Estimates, from a fitted model

ML-estimated band gap [eV]:
Tl5Co2S5 is 1.21
CsMnAlSe4 is 1.69
Sr3Si(AsSe4)2 is 1.64
CsSn0.58Ge0.42Br3 is 1.94
TiS0.8Se1.2 is 0.32
Rb2HgSe2 [#55] is 2.68
bismuth selenochloride is 1.52
NaLaPbO4 is 2.64
NaBi0.7Sb0.3Te2 [#225] is 0.23
InBiS3 is 1.39
VAs0.95P0.05O5 is 2.43
Sb3.6Nd0.4Cl2O5 is 3.19
AgCaO4P is 4.44
CoBi0.1Fe1.9O4 is 1.63
Mn3CrSe6 is 0.77
Ce2SbTe4Se is 0.46